ML estimates for materials that may not exist:

## Cu3Se2 on AlGaSb2 (110)
ML-r²SCAN with HSE06 band edges results
remark: this method failed a lab check
Schottky barrier to the conduction band: 0.57 eV

## CaAg on ZnO (10-10)
ML-r²SCAN with HSE06 band edges results
remark: this method failed a lab check
Schottky barrier to the conduction band: -0.19 eV

## VFe on AlN (0001)
ML-r²SCAN with HSE06 band edges results
remark: this method failed a lab check
Schottky barrier to the conduction band: 2.67 eV

## PtGe2 on β-Ga2O3 (010)
ML-r²SCAN with HSE06 band edges results
remark: this method failed a lab check
Schottky barrier to the conduction band: 0.89 eV

## ZrVSi on 4H-SiC (000-1)
ML-r²SCAN with HSE06 band edges results
remark: this method failed a lab check
Schottky barrier to the conduction band: 2.03 eV

## YB12 on InAlAs2 (001)
ML-r²SCAN with HSE06 band edges results
remark: this method failed a lab check
Schottky barrier to the conduction band: 0.42 eV

## CuAl2 on 6H-SiC(0001)
ML-r²SCAN with HSE06 band edges results
remark: this method failed a lab check
Schottky barrier to the conduction band: 1.18 eV

## Zr2Pd on CdTe (001)
ML-r²SCAN with HSE06 band edges results
remark: this method failed a lab check
Schottky barrier to the conduction band: 0.31 eV

## TiCr2 on ZnO (10-10)
ML-r²SCAN with HSE06 band edges results
remark: this method failed a lab check
Schottky barrier to the conduction band: -0.13 eV

## Er3Si5 on BAs(110)
ML-r²SCAN with HSE06 band edges results
remark: this method failed a lab check; 4f levels left out
Schottky barrier to the conduction band: 1.57 eV

## ScSi on AlGaN2 (0001)
ML-r²SCAN with HSE06 band edges results
remark: this method failed a lab check
Schottky barrier to the conduction band: 0.82 eV

## Mg2Cu on β-Ga2O3 (001)
ML-r²SCAN with HSE06 band edges results
remark: this method failed a lab check
Schottky barrier to the conduction band: -0.03 eV

## Sr on GaN (000-1)
ML-r²SCAN with HSE06 band edges results
remark: this method failed a lab check
Schottky barrier to the conduction band: 1.60 eV

## Cr3Ge on AlAs (001)
ML-r²SCAN with HSE06 band edges results
remark: this method failed a lab check
Schottky barrier to the conduction band: 0.91 eV

## IrGa on BAs (001)
ML-r²SCAN with HSE06 band edges results
remark: this method failed a lab check
Schottky barrier to the conduction band: 1.40 eV

## Mo3Ge on BP (110)
ML-r²SCAN with HSE06 band edges results
remark: this method failed a lab check
Schottky barrier to the conduction band: 1.30 eV